Surrogate-model predictions

| compound | symmetry | system | theory | remark | result |
|---|---|---|---|---|---|
| alpha-quartz SiO<sub>2</sub> | - | Zr–Li complex (Zr<sub>Si</sub>–Li<sub>Si</sub>) | surrogate HSE | - | binding energy of the complex (Fermi level in the middle of the gap, positive if bound) 1.34 eV |
| rutile GeO<sub>2</sub> | P4<sub>2</sub>/mnm, no. 136 | F–Cl complex (F<sub>i</sub>–Cl<sub>O</sub>) | ML-HSE | - | binding energy of the complex (Fermi level in the middle of the gap, positive if bound) 0.8 eV |
| anatase TiO<sub>2</sub> | I4<sub>1</sub>/amd, no. 141 | Hf–Cu complex (Hf<sub>Ti</sub>–Cu<sub>Ti</sub>) | ML-predicted HSE | - | binding energy of the complex (Fermi level in the middle of the gap, positive if bound) 0.07 eV |
| ferroelectric orthorhombic HfO<sub>2</sub> | - | Ta–K complex (Ta<sub>Hf</sub>–K<sub>Hf</sub>) | surrogate HSE | - | binding energy of the complex (neutral pair from neutral constituents, positive if bound) 4.13 eV |
| wurtzite GaN | - | Li–Y complex (Li<sub>i</sub>–Y<sub>Ga</sub>) | ML-HSE | - | binding energy of the complex (Fermi level in the middle of the gap, positive if bound) 0.11 eV |
| monoclinic ZrO2 | P21/c | F on O's site next to interstitial Mn | estimated HSE | - | binding energy of the complex (F<sub>O</sub><sup>•</sup> + Mn<sub>i</sub><sup>×</sup> -> (F<sub>O</sub>–Mn<sub>i</sub>)<sup>•</sup>, positive if bound) 0.08 eV |
| cubic Y2O3 | Ia-3 | Si on Y's site next to Sr on Y's site | estimated HSE | - | binding energy of the complex (Si<sub>Y</sub>′ + Sr<sub>Y</sub>′ -> (Si<sub>Y</sub>–Sr<sub>Y</sub>)′′, positive if bound) 0.01 eV |
| wurtzite AlN | P6<sub>3</sub>mc, no. 186 | Cr–I complex (Cr<sub>i</sub>–I<sub>N</sub>) | ML-predicted HSE | - | binding energy of the complex (I<sub>N</sub><sup>••</sup> + Cr<sub>i</sub><sup>••</sup> -> (I<sub>N</sub>–Cr<sub>i</sub>)<sup>••••</sup>, positive if bound) -1.62 eV |
| θ-Al2O3 | C2/m | C on Al's site next to Ga on O's site | ML-HSE | shallow levels aren't counted | ε(+2/0) − E<sub>v</sub> 3.07 eV |
| α-BeO | - | Y–As complex (Y<sub>Be</sub>–As<sub>Be</sub>) | surrogate HSE | shallow levels aren't counted | ε(+3/+2) − E<sub>v</sub> 1.85 eV |
| β-Ga2O3 | C2/m | S on O's site next to interstitial vanadium (V, which isn't a vacancy) | estimated HSE | - | binding energy of the complex (neutral pair from neutral constituents, positive if bound) 0.15 eV |
| zircon-type HfSiO<sub>4</sub> | - | Ti–Sc complex (Ti<sub>Hf</sub>–Sc<sub>Si</sub>) | estimated HSE | - | binding energy of the complex (Sc<sub>Si</sub>′ + Ti<sub>Hf</sub>′ -> (Sc<sub>Si</sub>–Ti<sub>Hf</sub>)′′, positive if bound) -0.12 eV |
| bixbyite In<sub>2</sub>O<sub>3</sub> | - | Ag–vacancy pair moving on the In sublattice, q = -4 | ML-predicted r²SCAN | - | migration barrier 2 eV |
| 2H-WSe2 | P63/mmc | In on W's site next to Li on W's site | ML-predicted HSE | - | binding energy of the complex (Fermi level at the conduction band minimum, positive if bound) -1.22 eV |
| diamond-cubic Ge | Fd-3m, no. 227 | O–N complex (O<sub>i</sub>–N<sub>i</sub>) | surrogate HSE | - | binding energy of the complex (N<sub>i</sub>′ + O<sub>i</sub><sup>×</sup> -> (N<sub>i</sub>–O<sub>i</sub>)′, positive if bound) 0.93 eV |
| β-Si<sub>3</sub>N<sub>4</sub> | - | O–Li complex (O<sub>N</sub>–Li<sub>Si</sub>) | ML-predicted HSE | shallow levels aren't counted | ε(-1/-2) − E<sub>v</sub> 1.71 eV |